Rough figures, taken from calculations and perturbed at random

Task: estimate the approximate HSE06 result for substitutional Ba on the Hf site directly beside an interstitial F atom in monoclinic HfO2 (remark: Ba_Hf–F_i can rearrange into a lower defect; the host may rearrange around Ba_Hf(0); the host may rearrange around F_i(0); F_i can rearrange into a lower defect).
Answer: E_B (neutral) 1.66 eV

Task: estimate the approximate HSE06 result for the Cd_Ga-In_Ga complex in wurtzite GaN.
Answer: binding energy for Cd_Ga(-1) + In_Ga(0) → Cd_Ga–In_Ga(-1) -0.21 eV

Task: estimate the approximate HSE06 result for Cl on O's site next to Ge on Al's site in corundum (Al2O3).
Answer: pair binding energy (Cl_O(+1) + Ge_Al(-1) → Cl_O–Ge_Al(0)) 1.05 eV